These calculated values have been blurred a little, so none is exact

m-HfO2, substitutional S on the O sublattice next to a Ti_Hf substitution by approximate HSE06 (remark: S_O–Ti_Hf(+6) may not be converged; the host may rearrange around S_O–Ti_Hf(+6); the host may rearrange around S_O(+6); S_O(+6) may not be converged) → binding energy (positive if they attract) (S_O(+6) + Ti_Hf(0) → S_O–Ti_Hf(+6)) 1.3 eV